Q: What does ML-r2SCAN + spin-orbit coupling give for La3TaO8 (Cmcm)?
A: The conduction-band spin-splitting constant α is 0.0000 eV Å.